Surrogate-model predictions for materials that may not exist (not first-principles results)

Compound & Symmetry & Functional & Hole Frohlich coupling \\
\hline
AgGaAl4O8 & P-42m & ML-r2SCAN meta-GGA & 8.1 \\
RbSmSe$_{3}$S & R$\bar{3}$m, No. 166 & ML-r2SCAN+rVV10 and r2SCAN & 1.74 \\